# Predictions of a model fitted to DFT for materials that may not exist

| crystal | space group | case | method | remark | result |
|---|---|---|---|---|---|
| rhombohedral Cr$_{2}$Cs$_{3}$I$_{9}$ | R$\bar{3}$c | - | ML-r²SCAN+U+rVV10 | - | effective mass (holes) 1.36 m0 |
| CaScIn2 | C222 | - | ML-r2SCAN | - | ρ(300 K) 29.8 μΩ cm |
| trigonal Al$_{2}$Mg$_{3}$Li$_{2}$Rb$_{3}$H$_{17}$ | P$\bar{3}$m1 | - | ML-r²SCAN+rVV10 | - | G 18.9 GPa |
| monoclinic Ti$_{2}$(OH)$_{2}$Cl$_{6}$·5H$_{2}$O | C2/c | - | ML-r²SCAN+rVV10 | - | CBM effective mass 18.0 m0 |
| amorphous Si$_{0.1}$Hf$_{0.9}$O$_{2}$–GaAs interface | - | - | ML-r²SCAN with hybrid band edges, after melting in r²SCAN | this method failed a lab check | CBO (Hf$_{0.9}$Si$_{0.1}$O$_{2}$ relative to GaAs) 2.23 eV |
| La3NiAlS7 | P63 | - | ML-HSE06 | - | predicted VBM–CBM gap 2.96 eV |
| orthorhombic Cd$_{5}$Mg$_{15}$Ca$_{4}$P$_{16}$ | Pba2 | - | ML-r²SCANh | - | E$_{form}$ -0.84 eV per atom |
| Ir(111) on Ca-ended CaSnO3(010) (orthorhombic perovskite structure) | - | - | ML-r²SCAN+rVV10 with HSE06 band edges | - | Schottky barrier Φ$_{n}$ 1.00 eV |
| monoclinic alumina (Al$_{2}$O$_{3}$) | C2/m | substitutional Ti impurity at the Al site (Ti$_{Al}$) | ML-r²SCAN with HSE06 band edges | further charges may be stable | charge-state transition level (-1/0) referenced to the VBM 5.91 eV |
| Hf(0001) on top of CaMoO$_{4}$(001) | - | - | ML-r²SCAN+rVV10 with HSE06 band edges | - | Schottky barrier Φ$_{n}$ 0.52 eV |
| amorphous Sb66Sr13Sc11Mg10 oxynitride with 23% N | - | - | ML-r2SCAN | a learned potential made the glass | formation energy E$_{f}$ -1.78 eV per atom |
| monoclinic KS$_{3}$O$_{8}$ | C2/m | - | ML-r²SCAN+U | - | compression modulus 16.8 GPa |
| CaCoF4 | P21/c | - | ML-r²SCAN+U | - | effective mass (holes) 31.2 m0 |
| tetragonal CrAl$_{3}$Ca$_{3}$O$_{9}$(101) surface | P4/mmm | - | ML-r2SCAN | - | ionization potential 4.34 eV |
| rhombohedral Sn$_{3}$KTe$_{4}$ | R3m | - | ML-r²SCAN+rVV10 | - | ħω_p 2.09 eV |
| orthorhombic VHfB | Pnma | - | ML-revTPSS | - | E$_{form}$ -0.51 eV per atom |
| amorphous Zr$_{14}$La$_{12}$B$_{64}$H$_{10}$ (at.%, 2.615 g/cm3) | - | - | ML-r2SCAN | a learned potential made the glass | ε$_{s}$ 17.7 |
| monoclinic Be$_{2}$Si$_{2}$AsP$_{3}$ | C2 | substitutional Ge impurity at the As site (Ge$_{As}$) | ML-r²SCAN with HSE06 band edges | further charges may be stable | charge-state transition level (-1/0) referenced to the VBM 0.55 eV |
| amorphous In$_{0.7}$B$_{0.3}$O$_{1.09}$N$_{0.27}$–GaN interface | - | - | ML-r²SCAN with hybrid band edges | a learned potential made the glass; this method failed a lab check | CBO (In$_{0.7}$B$_{0.3}$O$_{1.09}$N$_{0.27}$ relative to GaN) -0.79 eV |
| orthorhombic Al$_{3}$O$_{4}$F | Cmcm | - | ML-r2SCAN | - | low-frequency dielectric constant 7.9 |
| rhombohedral NaSiSe$_{2}$O$_{8}$ | R$\bar{3}$ | - | ML-r²SCAN+U | - | effective mass (holes) 6.4 m0 |
| NaN$_{3}$(01$\bar{1}$2) [R$\bar{3}$m]/CsCl(110) [Pm$\bar{3}$m] heterojunction | - | - | ML-r²SCAN+rVV10 with HSE06 band edges | - | valence band offset E$_{v}$(NaN$_{3}$) − E$_{v}$(CsCl) 1.01 eV |
| orthorhombic AlCrTa | Amm2 | Al and Ta on each other's sites, charge: 0 | ML-r2SCAN | - | antisite pair formation energy (nearby sites) 1.12 eV |
| SrSnO3/K0.5Ag0.5Nb0.25Sb0.75O3 on BaTiO3(001) | - | - | an ML model of a dielectric-dependent hybrid + spin-orbit coupling | this method failed a lab check | conduction band offset E$_{c}$(K$_{0.5}$Ag$_{0.5}$Nb$_{0.25}$Sb$_{0.75}$O$_{3}$) − E$_{c}$(SrSnO$_{3}$) -1.17 eV |
| tetragonal MgTi$_{2}$(110) surface | I4/mmm | - | ML-r2SCAN | - | work function φ 4.07 eV |
| orthorhombic antimony pentoxide (Sb$_{2}$O$_{5}$) | Fdd2 | (110) facet, from the bulk band edges | ML-HSE06 | - | ionization potential 8.94 eV |
| BaTe$_{2}$(112) [I4/mcm] with an InTe(111) [Fm$\bar{3}$m] overlayer, coincidence cell 2 | - | - | ML-r²SCAN+rVV10 | this method failed a lab check | ideal work of separation 0.65 J m-2 |
| orthorhombic Cu2ZnGeS4 | Pmn21 | Cr substituting for Zn | ML-r²SCAN with HSE06 band edges | further charges may be stable | charge-state transition level (-1/0) referenced to the VBM 1.45 eV |
| triclinic PdCoSr$_{2}$N | P$\bar{1}$ | neutral N monovacancy (V$_{N}$), N-rich | ML-r2SCAN | - | energy of formation 3.05 eV |
| amorphous Ge28As21Se33Y18 | - | - | ML-r²SCAN with HSE06's shift | a learned potential made the glass; this method failed a lab check | predicted optical band gap (Tauc) 1.26 eV |
| cubic cadmium chloride (CdCl$_{2}$) | Fd$\bar{3}$m | (100) facet | ML-r²SCAN+U+rVV10 | - | ionization potential 7.72 eV |
| triclinic Al$_{12}$Tm$_{6}$Ca$_{2}$O$_{29}$ | P$\bar{1}$ | vacancy-mediated Ca self-diffusion, ion charge: 2, path: the easiest | ML-r²SCAN on a learned potential's paths | - | migration energy 2.49 eV |